- Co7RhSi12 [P21212], (011) surface: ML-RPBE adsorption energy of S by RPBE -1.0 eV
- K12Ti12SeS29 [C2, monoclinic]: ML-r2SCANh estimated band gap 2.0 eV
- Ir2SnSb [Pmc21, orthorhombic]: ML-r2SCAN+rVV10 bulk modulus 173 GPa
- RbEuPSe4 [P1, triclinic]: ML-r2SCAN+rVV10 mean electron effective mass 1.0 electron masses
- TaNbAl4Ni3Ru [P3m1, trigonal]: ML-PBEsol resistivity at 300 K 36 μΩ cm
- Sr3AsP2 [P-62m, hexagonal], Vac_P center: ML-r2SCAN+rVV10 with HSE06 band edges (remark: further charges may be stable) transition level above valence band (0/-1) 0.8 eV
- Mg2Zn2GeAs4Se11 [P-3m1, trigonal]: ML-r2SCAN+D4 formation energy -0.5 eV per atom
- NaAlSe2 [I-42d, tetragonal]: ML-r2SCAN electronic permittivity 4.3
- ScPaGe2O8(114) [I-4m2, tetragonal]: ML-r2SCAN+U+rVV10 ionization potential 7.3 eV
- Cd12La [Im-3, cubic]: ML-r2SCAN estimated band gap 0.0 eV
- Y8Sc7SbO24 [P-1]: ML-r2SCAN (remark: without LO-TO splitting) highest zone-center phonon frequency 660 cm⁻¹
- HfTe3(10-1) [P21/m] deposited on SrZrO3(010) [Pnma]: ML-r2SCAN+rVV10 (remark: this method failed a lab check) work of separation 0.6 J/m²
- Li4Zn2Ge2Te6S3 [Cm, monoclinic], T/K = 300: ML-r2SCAN+rVV10 isotopically pure lattice thermal conductivity 2.5 W/(m K)
- Zr3SiSb2 [Immm]: ML-r2SCAN estimated band gap 0.0 eV
- In7BiP8 [F-43m, cubic]: ML-r2SCAN mean lattice thermal conductivity with one isotope of each element at 300 K by the Boltzmann equation in r2SCAN 13 W/(m K)
- BeB2N2 [R-3m, rhombohedral], Al_Be center: an ML model of the study of a defect (r2SCAN+rVV10, against HSE06's band edges, with one trapped carrier's self-interaction removed) (remark: further charges may be stable) defect's formation energy in mid-gap, under the growth that favours it 1.7 eV
- La2Zr2O7 pyrochlore, H_i center, at the chemical potential limit most favorable to the defect: ML-r2SCAN with HSE06 band edges (remark: further charges may be stable) formation energy with Fermi level in mid gap 0.8 eV
- CeO2(111) [Fm-3m] deposited on Cu2O(110) [Pn-3m]: ML-r2SCAN+rVV10 (remark: this method failed a lab check) work of separation 1.2 J/m²
- non-crystalline Ga21Sb6Ge2S71: an ML model of a learned potential density 3.0 g/cm³
- C13H12F2N2OZn [P-1]: ML-r2SCAN+rVV10 mean electron effective mass 7 electron masses
- K5Na3Br8(10-11) [R-3m, rhombohedral]: ML-r2SCAN+rVV10 surface energy 0.3 J/m²
- PdCr3S6 [R3m, rhombohedral]: ML-r2SCAN+rVV10 (remark: without LO-TO splitting) highest zone-center phonon frequency 379 cm⁻¹
- Cd2SSe [P3m1, trigonal]: ML-r2SCAN and r2SCAN+rVV10 electronic permittivity 5.9
- Cs2NaInF6 [Fm-3m, cubic], T/K = 300: ML-r2SCAN isotopically pure lattice thermal conductivity 1.5 W/(m K)
- non-crystalline Zr0.58La0.42O1.659N0.087: ML-r2SCAN+rVV10 (remark: a learned potential made the glass) density 5.8 g/cm³
- VNiZn [I4mm, tetragonal], Va_Zn[0] center, Zn-rich: ML-r2SCAN formation energy 1.7 eV
- ZrTe2(0001) [P-3m1] on BaMoO4(001) [I41/a], fit 2: ML-r2SCAN+rVV10 with HSE06 band edges (remark: this method failed a lab check) electron barrier 2.6 eV
- Lu2SnO(130) [Cmcm, orthorhombic]: ML-r2SCAN work function 3.6 eV
- Na3Mg2SbS6(10-1) [C2/m, monoclinic]: ML-r2SCAN+rVV10 surface energy 0.5 J/m²
- Li2PtO3 [C2/m, monoclinic], Vac_O[0] center, O-rich: ML-r2SCAN formation energy 2.6 eV
- Zr4CoCu3(100) [Pmm2, orthorhombic]: ML-r2SCAN work function 3.7 eV
- crystalline Mo3WC4/a-Al2O3 interface: ML-r2SCAN (remark: a learned potential made the glass) unrelaxed work of separation 0.9 J/m²